# Output of a DFT surrogate

formula & symmetry & method & transport spin polarization [%] \\
\hline
ZrMo10Si2 & Immm & ML-DFT-r2SCAN & -3 \\
Zr$_{2}$V$_{3}$Sb$_{2}$ & C2/m & ML-DFT-r2SCAN & 2 \\
GdRhB$_{2}$ & Pnma & ML-DFT-r2SCAN & 2 \\
BaRh$_{2}$Cu$_{4}$ & I4/mmm & ML-DFT-r2SCAN & 18 \\